# Machine-learning estimates for materials that may not exist (not simulated directly)

With ML-r2SCAN meta-GGA, we obtain for Ru3Pt (P6/mmm) a cohesive energy with SOC of 5.8 eV/atom.

Calculations on tetragonal Ta-Pt-Rh compound TaPt5Rh2 (#115) with ML-r2SCAN meta-GGA yield a cohesive energy with SOC of 5.9 eV/atom.

Calculations on NaLaW2O8 (P2/c) with ML-r2SCAN meta-GGA yield a cohesive energy with SOC of 6.3 eV/atom.

With ML-r2SCAN+rVV10, we obtain for rhombohedral Ba4Y5Ge2Bi4 (#160) a cohesive energy with SOC of 4.1 eV/atom.